Surrogate-model predictions

{"compound": "SiC", "space_group": "P63mc", "system": "-2 state of Bi(C) diffusing via V(C), 4H", "method": "surrogate r2SCAN", "migration barrier [eV]": 4.2}
{"compound": "SnO", "space_group": "P4/nmm", "system": "Mn interstitial carrying total charge +2, tetragonal", "method": "ML-r2SCAN", "rate-limiting migration barrier [eV]": 0.53}
{"compound": "Co", "system": "substitutional B on the Co sublattice diffusing with a Co vacancy, hcp", "method": "ML-r2SCAN", "rate-limiting migration barrier [eV]": 0.77}
{"compound": "HfO2", "system": "I interstitial [+1], monoclinic", "method": "ML-predicted r2SCAN", "migration barrier [eV]": 1.87}
{"compound": "BN", "space_group": "F-43m", "system": "Y interstitial with charge +3, zinc-blende", "method": "surrogate r2SCAN", "hopping barrier for long-range diffusion [eV]": 2.37}
{"compound": "ZrO2", "system": "C_int [-2], tetragonal", "method": "ML-estimated HSE06", "hopping barrier for long-range diffusion [eV]": 1.58}
{"compound": "GaSb", "system": "Ni interstitial in charge state +2, zinc-blende", "method": "ML-predicted r2SCAN", "migration barrier [eV]": 0.53}
{"compound": "YF3", "space_group": "Pnma", "system": "diffusing Pd interstitials, q = +2, orthorhombic", "method": "ML-HSE06", "migration enthalpy [eV]": 1.83}
{"compound": "Y2O3", "space_group": "Ia-3", "system": "-4 state of the Cd_Y-V_Y pair, bixbyite", "method": "ML-predicted r2SCAN", "long-range migration barrier [eV]": 2.22}
{"compound": "rock-salt TaC", "system": "substitutional Au on the C sublattice diffusing with a C vacancy", "method": "ML-predicted r2SCAN", "migration barrier [eV]": 3.83}
{"compound": "NiSi", "space_group": "Pnma", "system": "tin hopping via vacancies, orthorhombic, on Si's site, paired with a vacancy of Si", "method": "surrogate r2SCAN", "migration energy [eV]": 1.98}
{"compound": "SiO2", "system": "interstitial Br atoms [-1], α-quartz", "method": "estimated r2SCAN", "migration enthalpy [eV]": 0.26}
{"compound": "ZnSe", "space_group": "F-43m", "system": "C migration by the interstitial mechanism, zinc-blende, charge 0", "method": "ML-r2SCAN", "migration barrier [eV]": 0.91}
{"compound": "zinc-blende ZnTe", "system": "As_Zn with a neighbouring V_Zn in the +1 charge state", "method": "surrogate HSE06", "migration barrier [eV]": 2.04}
{"compound": "Al2O3", "space_group": "R-3c", "system": "vacancy-assisted I on O sites (with V_O) in charge state -1, corundum", "method": "ML-r2SCAN", "diffusion barrier [eV]": 5.16}
{"compound": "Si", "space_group": "Fd-3m", "system": "Ag migration by the vacancy mechanism, diamond-cubic, on Si's site, paired with a vacancy of Si, charge -1", "method": "ML-predicted r2SCAN", "migration barrier [eV]": 1.61}
{"compound": "hexagonal La2O3", "system": "Ta interstitial in charge state +5", "method": "ML-r2SCAN", "activation energy for migration [eV]": 1.71}
{"compound": "GeO2", "space_group": "P3121", "system": "interstitial manganese diffusion, α-quartz, charge +4", "method": "ML-estimated r2SCAN", "kinetic barrier to long-range diffusion [eV]": 0.84}
{"compound": "SnO2", "system": "mobile interstitial N with charge -3, rutile", "method": "ML-estimated r2SCAN", "hopping barrier for long-range diffusion [eV]": 1.31}
{"compound": "TiSi2", "system": "substitutional Sc on the Ti sublattice diffusing with a Ti vacancy, C54", "method": "ML-r2SCAN", "diffusion barrier [eV]": 3.9}
{"compound": "Nb", "space_group": "Im-3m", "system": "F migration by the interstitial mechanism, bcc", "method": "ML-predicted r2SCAN", "long-range migration barrier [eV]": 0.8}
{"compound": "BeO", "space_group": "P63mc", "system": "migration of interstitial As, wurtzite, charge -1", "method": "ML-HSE06", "energy barrier for diffusion (excluding formation) [eV]": 1.34}
{"compound": "In0.5Ga0.5As, with In and Ga in alternate (001) planes (the real alloy is mostly random)", "system": "mobile interstitial Au in charge state -1", "method": "ML-predicted HSE06", "migration energy [eV]": 0.6}
{"compound": "InP", "system": "N atom at an interstitial site in charge state -3, zinc-blende", "method": "estimated r2SCAN", "kinetic barrier to long-range diffusion [eV]": 1.7}